Crystal, Theory, Remark, Electron barrier [eV]
amorphous Si0.9Sm0.1O1.19N0.51 on Ge, ML-r2SCAN with hybrid band edges, a learned potential made the glass; this method failed a lab check; 4f levels left out, 3.54
a-Al0.5Hf0.5O1.07N0.46 in contact with 4H-SiC, ML-r2SCAN with hybrid band edges, a learned potential made the glass; this method failed a lab check, 0.49
a-Y0.6Ge0.4O1.7 in contact with 1L WS2, ML-r2SCAN with hybrid band edges, a learned potential made the glass; this method failed a lab check, 1.91
a-BeO in contact with InGaAs2, ML-r2SCAN with hybrid band edges, a learned potential made the glass; this method failed a lab check, 4.26
amorphous Hf0.9Al0.1O1.19N0.51 on GaN, ML-r2SCAN with hybrid band edges, a learned potential made the glass; this method failed a lab check, 1.17
a-Ga0.7Ti0.3O1.65 in contact with SiGe, ML-r2SCAN with hybrid band edges, a learned potential made the glass; this method failed a lab check, 0.66
a-Al2Ti2O7 in contact with AlGaAs2, ML-r2SCAN with hybrid band edges, a learned potential made the glass; this method failed a lab check, 0.29
a-Ca0.6Ta0.4O1.6 in contact with GaN, ML-r2SCAN with hybrid band edges, a learned potential made the glass; this method failed a lab check, 1.80